# Output of a DFT surrogate (not calculations)

Dy2Si2O7/InP interface
functional: ML-r2SCAN with hybrid band edges
remark: a learned potential made the glass; this method failed a lab check; 4f levels left out
electron barrier: 3.31 eV

amorphous Ba0.8Ge0.2O1.2 on monolayer MoSe2
functional: ML-r2SCAN with hybrid band edges
remark: a learned potential made the glass; this method failed a lab check
electron barrier: 2.76 eV

Tm3ZnN (Pnma), neutral Zn vacancy, Zn-rich
functional: ML-r2SCAN
formation energy: 2.55 eV

YIrWO6 (Pna2_1, No. 33)
functional: ML-r2SCAN
electron effective mass: 2.68 electron masses

Sb2H5N4Cl (P21)
functional: ML-r2SCAN+rVV10
formation energy: -0.31 eV per atom

Ba3Nb2V2P4O22 (C2/m, No. 12)
functional: ML-r2SCAN
hole mass: 22.9 m_e

Ca3Rh4Ge4 (Immm, No. 71)
functional: ML-r2SCAN
plasma frequency: 3.35 eV

Ta3Al2C(100) (P4_132) contact to RbLaO2(10-14) (R-3m), fit 2
functional: ML-r2SCAN+rVV10 with HSE06 band edges
remark: this method failed a lab check
electron barrier: 0.90 eV

amorphous Hf-doped Al2O3 (14 cation % Hf)
functional: ML-r2SCAN
remark: a learned potential made the glass
static dielectric constant: 10.0

Y2Ag2SeS3 (Cm)
functional: ML-r2SCAN
static dielectric constant: 16.6

TiAl(101)–GeO2(101) (rutile type) interface
functional: ML-r2SCAN+rVV10
remark: this method failed a lab check
work of separation: 3.65 J/m²

CsBeTaO3 (P2_1/m, No. 11)
functional: ML-r2SCAN
formation energy: -2.43 eV per atom